Estimated by a model fitted to DFT

## HfO2 (Pca21), B replacing a Hf atom next to P replacing an O atom
surrogate HSE06 results
fixed-charge binding energy (q = +4): 4.62 eV

## wurtzite GaN (P63mc), S_N-K_i complex
estimated HSE06 results
binding energy (positive if they attract) (between neutral defects): -0.45 eV